Calculated results with some random noise added

According to approximate hybrid DFT (HSE06), a N substitutional on O next to an O vacancy (N_O–V_O) in hafnon (HfSiO4) (remark: the host may rearrange around N_O–v_O(+7); N_O–v_O(+7) may not be converged; N_O(+5) may not be converged; the host may rearrange around N_O(+5)) has a binding energy for (N_O-V_O)^{7+} from N_O^{5+} + V_O^{2+} (positive = bound) of -2.15 eV.
According to approximate hybrid DFT (HSE06), Ta on Zr's site next to interstitial O in monoclinic ZrO2 (P21/c) (remark: Ta_Zr–O_i(+1) is lower with its parts further apart) has a binding energy for (Ta_Zr-O_i)^{+} from Ta_Zr^{+} + O_i^{0} (positive = bound) of -0.32 eV.
At the approximate hybrid DFT (HSE06) level, a Mg substitutional on Ga next to a Si substitutional on Ga (Mg_Ga–Si_Ga) in wurtzite GaN shows a binding energy for neutral pair from neutral constituents (positive = bound) of 3.43 eV.
At the approximate hybrid DFT (HSE06) level, a Sn substitutional on Si next to a Sn substitutional on Si (Sn_Si–Sn_Si) in α-quartz SiO2 (P3_221, trigonal) shows a binding energy for Fermi energy at the valence band edge (positive = bound) of 0.09 eV.
At the approximate hybrid DFT (HSE06) level, Al on Ga's site next to a vacancy of O in beta-Ga2O3 (C2/m) (remark: Al_Ga–v_O(+2) has rearranged away from the named sites) shows a binding energy for Fermi level at the host's own trapped hole's level (positive = bound) of 0.05 eV.
At the approximate hybrid DFT (HSE06) level, B on C's site next to Ga on Si's site in 4H-SiC (P63mc) shows a binding energy for neutral pair from neutral constituents (positive = bound) of 1.26 eV.
At the approximate hybrid DFT (HSE06) level, a Sc substitutional on Hf next to a Ta substitutional on Hf (Sc_Hf–Ta_Hf) in ferroelectric orthorhombic HfO2 (remark: some electrons of Sc_Hf–Ta_Hf(-6) may be the host's own; Sc_Hf–Ta_Hf(-6) may not be converged; some electrons of Ta_Hf(-5) may be the host's own; Ta_Hf(-5) may not be converged) shows a binding energy for (Sc_Hf-Ta_Hf)^{6-} from Sc_Hf^{-} + Ta_Hf^{5-} (positive = bound) of -0.87 eV.
According to approximate hybrid DFT (HSE06), a F substitutional on O next to an Y substitutional on Ge (F_O–Y_Ge) in alpha-quartz GeO2 (remark: Y_Ge can rearrange into a lower defect) has a binding energy for (F_O-Y_Ge)^{+} from F_O^{+} + Y_Ge^{0} (positive = bound) of 1.02 eV.
According to approximate hybrid DFT (HSE06), a Ge substitutional on Al next to an Al vacancy (Ge_Al–V_Al) in wurtzite AlN (remark: v_Al can rearrange into a lower defect) has a binding energy for (Ge_Al-V_Al)^{-} from Ge_Al^{+} + V_Al^{2-} (positive = bound) of 1.1 eV.
At the approximate hybrid DFT (HSE06) level, a N substitutional on O next to a N substitutional on O (N_O–N_O) in α-Al2O3 shows a binding energy for (N_O-N_O)^{2-} from N_O^{-} + N_O^{-} (positive = bound) of -0.09 eV.
At the approximate hybrid DFT (HSE06) level, a Si substitutional on In next to H in an interstitial position (Si_In–H_i) in c-In2O3 shows a binding energy for neutral pair from neutral constituents (positive = bound) of 0.22 eV.
According to approximate hybrid DFT (HSE06), As on C's site next to S on C's site in C (Fd-3m) (remark: As_C–S_C(-1) has rearranged away from the named sites; the host may rearrange around As_C–S_C(-1)) has a binding energy for Fermi energy at the conduction band edge (positive = bound) of 4.81 eV.